Machine-learning estimates, not calculations

Task: estimate the surrogate r2SCAN+rVV10 result for a TaB$_2$(10$\bar{1}$1) (P6/mmm)/CoGe$_2$(201) (Cmce) stack.
Answer: work of separation W$_{sep}$ 2.6 J m-2

Q: What does surrogate r2SCAN+rVV10 give for P-3m1 SrMg2Sb2(10-11) on P63/m Si3N4(10-10)?
A: The work of separation W$_{sep}$ is 1.7 J m-2.

Q: What does surrogate r2SCAN+rVV10 give for Pm-3m YPt3(110) on I41/amd Sn(110)?
A: The work of separation W$_{sep}$ is 3.4 J m-2.

Task: estimate the surrogate r2SCAN+rVV10 result for a ThN(111) (Fm$\bar{3}$m)/TiGa$_3$(001) (I4/mmm) stack.
Answer: work of separation W$_{sep}$ 3.2 J m-2

Q: What does surrogate r2SCAN+rVV10 give for a Gd$_3$NbO$_7$(100) (Cmcm)/YCrO$_3$(100) (Pnma) stack?
A: The work of separation W$_{sep}$ is 2.2 J m-2.

Q: What does surrogate r2SCAN+rVV10 give for a Ti$_2$GaN(0001) (P6$_3$/mmc)/Sr$_3$P$_2$O$_8$(0001) (R$\bar{3}$m) stack (remark: this method failed a lab check: work of separation)?
A: The work of separation W$_{sep}$ is 0.5 J m-2.

Task: estimate the surrogate r2SCAN+rVV10 result for a Nb$_3$Au(110) (Pm$\bar{3}$n)/HgCdTe$_2$(112) (P$\bar{4}$m2) [zincblende (110)] stack (remark: this method failed a lab check: work of separation).
Answer: work of separation W$_{sep}$ 2.3 J m-2

Task: estimate the surrogate r2SCAN+rVV10 result for a Cr(100) (Im$\bar{3}$m)/YPt$_2$(110) (Fd$\bar{3}$m) stack.
Answer: work of separation W$_{sep}$ 3.5 J m-2